Surrogate-model predictions

Task: estimate the ML-predicted HSE06 result for the O vacancy immediately neighbouring one Cu atom in place of a host Hf atom in Hf0.5Zr0.5O2 in hafnia's polar orthorhombic form, with Hf and Zr in alternate (001) planes (remark: shallow levels aren't counted).
Answer: -3/-4 level below the conduction band minimum 0.08 eV